{"compound": "Y3Zn3Sb3PtRh4", "space_group": "No. 176", "method": "ML-DFT (r2SCAN)", "ε2^inter(1 eV)": 29.2}
{"compound": "Sr8ZnAl2", "space_group": "No. 71", "method": "ML-DFT (r2SCAN)", "ε2^inter(1 eV)": 27.9}